Estimated by a model fitted to DFT

- Pm(0001)/Li2AgSb(110) interface: ML-r2SCAN+rVV10 (remark: this method failed a lab check: work of separation) work of separation (WoS) 1.73 J/m2